Estimates, from a fitted model

Columns: ML-estimated band gap [eV]; ML-estimated volume per atom [Å³]; ML-estimated highest Γ-point phonon frequency [cm⁻¹]; ML-estimated static dielectric constant
K0.96Rb0.04ClO3: 8.0, 17.15, 970, 5.0
In0.6Eu0.4BO3: 3.1, 10.86, 1300, 10.4
KErZnTe3: 1.8, 32.5, 190, 12.3
C18H10S0.8Se1.2: 2.1, 11.24, 3200, 4.24
Tl2Sn0.04Ge0.96Se: 0.48, 28.9, 210, 30.2
YGa0.1Ni0.92Sb0.9: 0.40, 20.7, 230, 18.5
monoclinic K3Zr2S18P5 (space group Cc, #9): 2.6, 25.1, 600, 9.8
orthorhombic Ba2SmAlTe5 (space group Cmc2_1, #36): 1.4, 35.3, 300, 15.2
SmIn2IO4: 2.8, 17.25, 630, 14.6
In2AgS3Br: 2.0, 24.2, 350, 12.7
Rb2CuCl2I0.8Br1.2: 1.7, 31.9, 270, 6.4
SbSnInSe: 0.27, 29.5, 190, 21.4
NaAuI4: 1.3, 37.1, 200, 8.7
MgH4Cl1.9Br0.1O2: 7.3, 12.91, 2800, 5.8
Sr2CaN2: 1.8, 20.6, 430, 20.2
LiAl0.59Co0.41O2: 3.1, 8.20, 670, 10.2